The numbers that follow are not calculations or measurements: all are machine-learned estimates of what the specified method would give. Some random noise has been added.

According to ML-estimated r2SCAN, the interfacial work of separation (both surfaces relaxed, impurity retained by the one that binds it more strongly) for a layer of Fe(110) on a substrate of Hf-ended orthorhombic perovskite-type SrHfO3(010) with 1.4e15 B atoms per square centimetre sandwiched between them (remark: not checked against measurements) equals about 2.1 J/m2.
Entry for Au(001) on FeSi-type CoSi(110) with H impurities at 8.6e14 cm⁻² where the two meet (remark: this method has passed no lab check, and failed one on pairs that react): ML-estimated r2SCAN+rVV10 relaxed work of adhesion = 1.7 J/m2.
Estimated segregation energy (energy change on moving the dopant from inside the semiconductor to its most stable interface site) for Mg on a host lattice site where Pt3Si (cementite type) meets Ge(111) (remark: an idealized interface) (ML-estimated r2SCAN): -2.0 eV.
In the ML-estimated r2SCAN description of Al at an interstitial site at the interface of TaAl3 on Ge(110) (remark: an idealized interface), the dopant segregation energy is -1.6 eV.
Density functional theory with ML-estimated HSE06 puts the complex binding energy (sum of the two neutral formation energies minus that of the neutral pair) for the nearest-neighbour pair of Sb on the Ge sublattice and H substituting for Si in SiGe (F-43m) at about 1.89 eV.
The value we adopt for the ML-estimated HSE06 pair binding energy of a defect pair in fluorite CaF2 with one Cl atom in place of a host F atom next to C occupying one F site (remark: all defects neutral) is about 0.4 eV.
In the case of the nearest-neighbour configuration of the N_O substitutional defect and substitutional Si on the O site in HfZrO4, the binding energy (cost of moving the two defects far apart, all species neutral) from ML-estimated HSE06 is 1.8 eV.
[ML-estimated HSE06] The interstitial detachment energy (cost of moving the added interstitial far from the cluster, all species neutral) for the defect in silicon made by adding the Ti interstitial to a complex of one vacancy and four Te on adjoining lattice sites is 0.17 eV.
In the case of one Sn atom in place of a host Si atom placed at the Au-on-SiGe(001) interface (remark: an idealized interface), the interfacial segregation energy from ML-estimated r2SCAN is -0.6 eV.
Note on the vacancy-dopant cluster C4V in silicon: full dissociation energy (cost of separating the cluster into a vacancy and individual dopants, all neutral) with ML-estimated HSE06 is about 1.92 eV.
Density functional theory with ML-estimated HSE06 puts the neutral complex binding energy for the Ru adatom in the first coordination shell of substitutional Ba on the Mo site in monolayer MoS2 at 2.7 eV.
ML-estimated HSE06 predicts the defect binding energy (pair and separate parts all uncharged, positive means bound) for Si on the Ga sublattice adjacent to C at a site normally held by Sb in GaSb (F-43m) to be 0.9 eV.
The ML-estimated r2SCAN value of the separation energy per unit area (after relaxation, impurity kept on the side that minimizes the energy) for Pb(001)/MnP-type NiSi(011) with N at an areal density of 9.1 nm^-2 between film and substrate (remark: not checked against measurements) is 0.8 J/m².
The table lists the ML-estimated r2SCAN+rVV10 work of adhesion (energy per area to part the interface into relaxed surfaces, leaving the impurity where the energy is lower) for the Bi(0001)/wurtzite-type ZnO(10-10) interface with 6.0e14 atoms/cm² of Ti (remark: this method failed a lab check: a work of adhesion's change between two substrates) as about 1.6 J/m2.
For a system consisting of WSi2(001) (molybdenum disilicide structure) coated with TiN(001), with B at 1/3 monolayer coverage at the boundary (remark: not checked against measurements), the ML-estimated r2SCAN interfacial work of separation (both surfaces relaxed, impurity retained by the one that binds it more strongly) is about 1.23 J/m².
